Within ML-r²SCAN, LuBO3 (space group Pnma) is found to have a linear pressure coefficient of Eg of 30 meV/GPa. ordered CoSi0.6Sn0.4 (space group Cmcm) was studied in ML-r²SCAN, where its unsigned degree of spin polarisation at EF equals 2.4 %. Cu(001) on ZnAl2O4(001) (spinel structure) was studied in ML-r2SCAN+rVV10 (remark: this method failed a lab check), where its min(W_sep, 2γ_metal) equals 0.96 J m⁻². CaTi2TeO8 (space group I41/a) was studied in ML-r²SCAN, where its hole effective mass in the ab plane equals 4.6 m_e. trigonal NiTe2(0001) on top of tetragonal Pb2ZrTiO6(110) [perovskite (100)] was studied in ML-r2SCAN+rVV10, where its interface dipole equals -0.10 eV. Sr2CaMgS2O2 (space group C2/c) was studied in ML-r²SCAN, where its predicted band-gap deformation potential dE_g/d ln V equals 0.30 eV. MgZn8HgTe10 (magnesium zinc mercury telluride) (space group P4/n) was studied in ML-r2SCAN+rVV10, where its predicted minimum vertical band gap in the presence of SOC equals 1.23 eV. Within ML-r²SCAN, the Cr-Ni-Hg compound CrNi2Hg (space group Pnnm) is found to have an elastic modulus of 125 GPa. Cd12H13Br3O3 (space group C2/c) was studied in ML-r2SCAN+rVV10 shifted to the HSE06 gap, where its 589 nm absorption coefficient due to k-conserving transitions equals 0.2 per μm. Within ML-r²SCAN, Ga7ScP8 (gallium scandium phosphide) (space group F-43m) is found to have a hole polaron binding energy of 15.2 meV. the Zr-Co-Rh-Bi compound Zr2CoRhBi2 (space group Pm) was studied in ML-r2SCAN shifted to the HSE06 gap, where its predicted onset energy in excess of the band gap Eg equals 0.528 eV. Pb2VBr6 (lead vanadium bromide) (space group R-3) was studied in ML-r2SCAN+U, where its minimal lattice thermal conductivity (k_min) equals 0.257 W/mK.